Machine-learning estimates, not calculations

surrogate r2SCAN+rVV10 predicts that P4/nmm BaZrN2(001) on a Pmmm KAuO2(010) substrate has an interface separation energy of 0.4 J/m². surrogate r2SCAN+rVV10 predicts that P-62m Pd2Si(11-21) on a Pnma YScO3(110) substrate (remark: this method failed a lab check: work of separation) has an interface separation energy of 1.4 J/m². surrogate r2SCAN+rVV10 gives Fd-3m PrMg2(110) on a C2/m TaSb2(001) substrate an interface separation energy of 2.6 J/m². surrogate r2SCAN+rVV10 predicts that Fm-3m PtIn2(110) on an Im-3m Mo(100) substrate has an interface separation energy of 3.1 J/m².